Cu2GeHgTe4 (space group I-42m, #121) was studied in ML-r2SCAN+rVV10, where its phonon zero-point energy EZP equals 22.3 meV/atom. CSr (space group C2/m, #12) was studied in ML-DFT-r2SCAN, where its phonon zero-point energy EZP equals 62.0 meV/atom. Li2Te (space group Fm-3m, #225) was studied in ML-r2SCAN+rVV10, where its phonon zero-point energy EZP equals 40.7 meV/atom. Ca2Zn2P3 (space group C2/m) was studied in ML-DFT-r2SCAN, where its phonon zero-point energy EZP equals 36.9 meV/atom. AgBS2 (space group Pna2_1, #33) was studied in ML-DFT-r2SCAN, where its phonon zero-point energy EZP equals 56.9 meV/atom. Within ML-r2SCAN+rVV10, ordered KMg0.75Zn0.25As (space group P-42m, #111) is found to have a phonon zero-point energy EZP of 28.5 meV/atom. Y2CTe (space group R-3m) was studied in ML-DFT-r2SCAN, where its phonon zero-point energy EZP equals 36.5 meV/atom. Within ML-r2SCAN+U, HfFe2(SeO3)4 (space group P2/m) is found to have a phonon zero-point energy EZP of 66.5 meV/atom. Within ML-DFT-r2SCAN, As2BaCu2 (space group I4/mmm, #139) is found to have a phonon zero-point energy EZP of 22.4 meV/atom. Within ML-r2SCAN+rVV10, GeTe3 (space group P2_13, #198) is found to have a phonon zero-point energy EZP of 18.1 meV/atom. Ag3P6Sn5 (space group Cc, #9) was studied in ML-DFT-r2SCAN, where its phonon zero-point energy EZP equals 32.9 meV/atom. FeKLi3O12P6 (space group C2/c, #15) was studied in ML-r2SCAN+U, where its phonon zero-point energy EZP equals 82 meV/atom. HfV2C3 (space group P-3m1) was studied in ML-DFT-r2SCAN, where its phonon zero-point energy EZP equals 76 meV/atom. Fr2Cd3Se4 (space group Ibam) was studied in ML-r2SCAN+rVV10, where its phonon zero-point energy EZP equals 18.3 meV/atom. Within ML-r2SCAN+rVV10, I3NaSi (space group Pnma, #62) is found to have a phonon zero-point energy EZP of 19.6 meV/atom. Zn2Cr6HgS12 (space group Fd-3m) was studied in ML-DFT-r2SCAN, where its phonon zero-point energy EZP equals 44.8 meV/atom.